Estimates for ideal, clean interfaces

Within ML-r2SCAN+rVV10, Mo₃Te₄(011̄2) on YN(100) (remark: this method failed a lab check: work of separation) is found to have a work of separation (WoS) of 0.58 J/m^2. C2/m Sr2Ru3O10(100) on Pm-3n Cr3Si(111) was studied in ML-r2SCAN+rVV10, where its work of separation (WoS) equals 3.6 J/m^2. Hf₃Te₂(001) on Ti₅Te₄(110) was studied in ML-r2SCAN+rVV10, where its work of separation (WoS) equals 0.37 J/m^2. Within ML-r2SCAN+rVV10, NiS(112̄0) on RuAl(100) is found to have a work of separation (WoS) of 3.72 J/m^2. Within ML-r2SCAN+rVV10, As₂Se₃(010) on orthorhombic SrZrO₃(001) is found to have a work of separation (WoS) of 0.51 J/m^2. Fm-3m HfC(100) on Fm-3m SrF2(110) was studied in ML-r2SCAN+rVV10 (remark: this method failed a lab check: work of separation), where its work of separation (WoS) equals 0.66 J/m^2. Within ML-r2SCAN+rVV10, ScPd₃(110) on AlF₃(101̄4) (remark: this method failed a lab check: work of separation) is found to have a work of separation (WoS) of 1.02 J/m^2. Pm-3m SrTl(111) on P63/mmc BN(0001) was studied in ML-r2SCAN+rVV10 (remark: this method failed a lab check: work of separation), where its work of separation (WoS) equals 0.39 J/m^2. Within ML-r2SCAN+rVV10, MoC(112̄0) on Ti₂O(101̄0) is found to have a work of separation (WoS) of 5.81 J/m^2. Within ML-r2SCAN+rVV10, AlB₂(101̄2) on Hf₂Si(211) is found to have a work of separation (WoS) of 3.7 J/m^2. Within ML-r2SCAN+rVV10, Ru(101̄1) on SrMg₂Sb₂(0001) (remark: this method failed a lab check: work of separation) is found to have a work of separation (WoS) of 2.11 J/m^2. Within ML-r2SCAN+rVV10, Li(111) on TiSi₂(001) [Fddd] is found to have a work of separation (WoS) of 1.75 J/m^2. Y₅Ge₃(0001) on hexagonal CdSe(101̄0) was studied in ML-r2SCAN+rVV10 (remark: this method failed a lab check: work of separation), where its work of separation (WoS) equals 1.88 J/m^2. Nb(110) on In(101) was studied in ML-r2SCAN+rVV10, where its work of separation (WoS) equals 2.71 J/m^2. Y₅Si₃(0001) on Na₂Se(111) was studied in ML-r2SCAN+rVV10 (remark: this method failed a lab check: work of separation), where its work of separation (WoS) equals 1.02 J/m^2. Within ML-r2SCAN+rVV10, AlB2-type YSi₂(101̄0) on Hf₂Si(001) is found to have a work of separation (WoS) of 3.82 J/m^2. HoAs(100) on CuRhO₂(112̄0) was studied in ML-r2SCAN+rVV10 (remark: this method failed a lab check: work of separation), where its work of separation (WoS) equals 2.14 J/m^2. Within ML-r2SCAN+rVV10, Hf(0001) on Pd₃B(010) is found to have a work of separation (WoS) of 4.43 J/m^2. Y₂BiO₂(001) on NiGe(011) was studied in ML-r2SCAN+rVV10, where its work of separation (WoS) equals 2.38 J/m^2. NiGe(011) on Cr₂AlC(0001) was studied in ML-r2SCAN+rVV10, where its work of separation (WoS) equals 3.68 J/m^2. Within ML-r2SCAN+rVV10, Au(111) on Ca₂SiO₄(010) (remark: this method failed a lab check: work of separation) is found to have a work of separation (WoS) of 0.7 J/m^2. Within ML-r2SCAN+rVV10, Nb(110) on V₃B₂(100) is found to have a work of separation (WoS) of 5.41 J/m^2. Within ML-r2SCAN+rVV10, Cmcm ScSi(001) on Pm-3m ScRh3(100) is found to have a work of separation (WoS) of 4.74 J/m^2. Within ML-r2SCAN+rVV10, SrZn₂As₂(0001) on AgInSe₂(101) is found to have a work of separation (WoS) of 0.58 J/m^2.